{"compound": "MgCo3O4", "space_group": "Pmm2", "method": "ML-r2SCAN meta-GGA", "slope of ln(magnetic moment) vs. ln(volume)": 0.2}
{"compound": "ZnCdTh2As2N2", "space_group": "R-3m", "method": "ML-r²SCAN+rVV10", "estimated band-gap deformation potential dE_g/d ln V [eV]": 0.4}